Surrogate-model predictions

[surrogate DFT-HSE06] ceria (CeO2) (Fm-3m), Nb_Ce-Ta_Ce pair: E_bind (neutral defects, isolated defects minus complex) = 0.36 eV
[surrogate DFT-r2SCAN] GaN (P63mc), Cl migration by the vacancy mechanism, wurtzite, on N's site, paired with a vacancy of N, charge +3: migration barrier = 3.9 eV
[surrogate DFT-HSE06] alpha-Al2O3, Fe_Al-O_i pair: E_bind (EF at the CBM, isolated defects minus complex) = -0.55 eV
[ML-DFT-HSE06] monoclinic Ga2O3, Y_Ga-V_O pair: E_bind (Y_Ga× + V_O× ⇌ (Y_Ga-V_O)×, isolated defects minus complex) = -0.02 eV
[ML-DFT-HSE06] cubic BAs (F-43m), Si_B-Y_B pair: E_bind (neutral defects, isolated defects minus complex) = -0.04 eV
[ML-DFT-HSE06] tetragonal SrTiO3 (I4/mcm), Ag_Sr-Al_Ti pair (remark: shallow levels aren't counted): (0/−) defect level below the bottom of the conduction band = 2.69 eV
[surrogate DFT-HSE06] quartz (SiO2) (P3221), Ga_O-S_O pair (remark: shallow levels aren't counted): (3+/2+) defect level below the bottom of the conduction band = 6.25 eV
[estimated DFT-HSE06] wurtzite BeO (P63mc), Na_Be-Nb_Be pair: E_bind (Na_Be′ + Nb_Be••• ⇌ (Na_Be-Nb_Be)••, isolated defects minus complex) = 1.87 eV
[surrogate DFT-HSE06] cuprite (Cu2O), V_Cu-C_i pair: E_bind (V_Cu′ + C_i× ⇌ (V_Cu-C_i)′, isolated defects minus complex) = 1.67 eV
[surrogate DFT-HSE06] HfO2 (Pca21), Cr_i-Cu_i pair (remark: shallow levels aren't counted): (4+/3+) defect level below the bottom of the conduction band = 4.2 eV
[surrogate DFT-HSE06] wurtzite AlN (P63mc), interstitial Fe next to interstitial K: E_bind (Fe_i× + K_i• ⇌ (Fe_i-K_i)•, isolated defects minus complex) = 0.33 eV
[ML-predicted DFT-HSE06] h-BN, P_N-H_i pair: E_bind (EF at the CBM, isolated defects minus complex) = 0.67 eV